Estimates, from a fitted model

For each compound: ML-estimated incompressibility [GPa]; ML-estimated average volume per atom [Å³]
TiSnS₄: 39.1 21.1
BaSn₃Pt₃S₁₀: 49.0 22.2
CaCeZnGe₂: 65 23.0
Nb₂PbC: 165 16.11
NH₄P₄O₆Br: 18.3 13.39
HAu: 59 11.77
monoclinic KTbO₂ [P2₁/m]: 84 16.38
CeRh4P12 [Im-3]: 157 15.66